InAs3Se6 (P21/m) | ML-DFT (r2SCAN) | r2SCAN band gap before spin-orbit correction: 0.52 eV
Ni5Al4Si (P4/mmm, #123) | ML-DFT (r2SCAN) | CIELAB lightness L*: 69.9